# Surrogate-model predictions for real and hypothetical materials (not simulated directly)

- B12 Mg1 Si2 (space group Pnma, no. 62), temp. 300 K: ML-r2SCAN isotopically pure lattice thermal conductivity 25.0 W/m·K
- Nb1 Pd2 Se5 Y1 (space group P3, no. 143): ML-r2SCAN+rVV10 bulk modulus K 59 GPa
- I2 Li4 O1 (space group I4/mmm, no. 139), Li self-interstitial ($\mathrm{Li_{i}}$), Δμ at the growth limit of lowest defect ΔH$_{f}$: ML-r2SCAN with HSE06 band edges (remark: further charges may be stable) ΔH$_{f}$ (E$_{F}$ = E$_{VBM}$ + E$_{g}$/2) -0.01 eV
- Ga1 Ni6 P5 (space group Cmmm, no. 65): ML-r2SCAN intraband plasma frequency 4.85 eV
- amorphous Se$_{72}$Ga$_{16}$S$_{12}$: an ML model of a learned potential volumetric mass density 4.05 g/cm^3
- C5 Ca2 Th2 (space group Pbam, no. 55): ML-revTPSS enthalpy of formation -0.22 eV atom⁻¹
- As1 In1 Mg1 Te1 (space group R3m, no. 160), carriers: electrons: ML-HSE06 with spin-orbit coupling where it matters, over all directions effective mass of electrons 0.100 mₑ
- Os$_{3}$Au/amorphous Al$_{2}$O$_{3}$: ML-r2SCAN (remark: a learned potential made the glass) W$_{sep}$ (unrelaxed) 0.90 J/m^2
- Cr1 F7 Li4 (space group F-43m, no. 216): ML-HSE06 high-frequency dielectric constant ε$_{∞}$ 1.94
- Ca2ScIn3Fe3NO11 (space group C2): ML-r2SCAN direction-averaged phonon thermal conductivity of the isotopically pure crystal at room temperature from the Boltzmann transport equation with r2SCAN 7.0 W/m·K
- Ge1 H1 La1 Zn1 (space group P3m1, no. 156): ML-r2SCAN+rVV10 direction-averaged phonon thermal conductivity of the isotopically pure crystal at room temperature from the Boltzmann transport equation with r2SCAN 9.7 W/m·K
- 2L-CsHg$_{5}$Cl$_{11}$: ML-r2SCAN+rVV10 (remark: this method failed a lab check) work of separation W$_{sep}$ 0.375 J/m^2